Surrogate-model predictions

formula; theory; remark; interfacial work of separation [J/m²]
YNi2 (100) (Fd-3m)/vanadium dihydride (111) (Fm-3m) interface; ML-r²SCAN+rVV10; -; 2.8
nickel disilicide (110) (Fm-3m)/ErMg (100) (Pm-3m) interface; ML-r²SCAN+rVV10; -; 3.34
Sc5Ge3 (10-10) (P63/mcm)/BaMoO3 (110) (Pm-3m) interface; ML-r²SCAN+rVV10; -; 2.93
P213 CoSi(110) on P42/mnm MgF2(100); ML-r²SCAN+rVV10; this method failed a lab check: work of separation; 0.28
V(110) on BaWO4(001) (scheelite structure); ML-r²SCAN+rVV10; this method failed a lab check: a work of adhesion's change between two substrates; 1.71
C2/m TaTe2(20-1) on Fd-3m PrMg2(111); ML-r²SCAN+rVV10; -; 1.61
iron platinum (101) (P4/mmm)/NbGa3 (001) (I4/mmm) interface; ML-r²SCAN+rVV10; -; 3.71
TaRu (111) (P4/mmm)/strontium (10-11) (P63/mmc) interface; ML-r²SCAN+rVV10; -; 2.87
titanium aluminide (110) (P4/mmm)/molybdenum mononitride (10-10) (P63mc) interface; ML-r²SCAN+rVV10; -; 4.09
Fd-3m ZrW2(111) on Fm-3m Cu(100); ML-r²SCAN+rVV10; -; 4.2
Pm-3m MgAu(111) on Pnma MoO3(100); ML-r²SCAN+rVV10; this method failed a lab check: work of separation; 1.73
PrHg (100) (Pm-3m)/indium phosphate (011) (Cmcm) interface; ML-r²SCAN+rVV10; this method failed a lab check: work of separation; 2.89
titanium digermanide (010) (Fddd)/gallium (100) (Cmce) interface; ML-r²SCAN+rVV10; -; 1.68
zinc telluride (100) (F-43m)/YCuO2 (11-22) (P63/mmc) interface; ML-r²SCAN+rVV10; -; 0.86
manganese aluminum (001) (P4/mmm)/RbHgF3 (100) (Pm-3m) interface; ML-r²SCAN+rVV10; this method failed a lab check: work of separation; 3.47
Pd3Sn (111) (Pm-3m)/discandium carbide (0001) (P-3m1) interface; ML-r²SCAN+rVV10; -; 3.48
osmium diantimonide (010) (Pnnm)/MgMoN2 (0001) (P63/mmc) interface; ML-r²SCAN+rVV10; -; 1.65
Ni3Sn4 (001) (C2/m)/germanium (100) (Fd-3m) interface; ML-r²SCAN+rVV10; this method failed a lab check: work of separation; 1.85
Fm-3m PbSe(111) on I4/mmm Bi2O2Se(101); ML-r²SCAN+rVV10; -; 0.37
tungsten (100) (Im-3m)/niobium tetratelluride (100) (P4/mcc) interface; ML-r²SCAN+rVV10; -; 2.62
dimolybdenum carbide (101) (Pbcn)/lutetium (10-11) (P63/mmc) interface; ML-r²SCAN+rVV10; -; 4.3
niobium (110) (Im-3m)/barium sulfide (100) (Fm-3m) interface; ML-r²SCAN+rVV10; this method failed a lab check: work of separation; 1.17
tin disulfide (0001) (P-3m1)/barium fluoride (111) (Fm-3m) interface; ML-r²SCAN+rVV10; -; 0.26
tantalum diboride (10-11) (P6/mmm)/AuSn4 (001) (Ccce) interface; ML-r²SCAN+rVV10; -; 1.25
trivanadium silicide (110) (Pm-3n)/Sc3InN (100) (Pm-3m) interface; ML-r²SCAN+rVV10; -; 3.53
chrome carbide (001) (Pnma)/barium titanate (010) (Amm2) interface; ML-r²SCAN+rVV10; this method failed a lab check: work of separation; 1.64
PrMg2 (110) (Fd-3m)/sodium (110) (Im-3m) interface; ML-r²SCAN+rVV10; -; 0.91
P6/mmm YB2(11-20) on P42/mnm TaO2(100); ML-r²SCAN+rVV10; -; 1.68
calcium dialuminate (100) (C2/c)/copper aluminum ditelluride (001) (I-42d) interface; ML-r²SCAN+rVV10; -; 0.46
diiron boride (101) (I4/mcm)/tantalum (100) (Im-3m) interface; ML-r²SCAN+rVV10; -; 4.87
Si3Ge (110) (P-4m2) [diamond structure (100)]/BST50 (110) (I4mm) [perovskite (100)] interface; ML-r²SCAN+rVV10; -; 1.86
Sr2Ru3O10 (10-1) (C2/m)/lead chlorofluoride (001) (P4/nmm) interface; ML-r²SCAN+rVV10; this method failed a lab check: work of separation; 0.54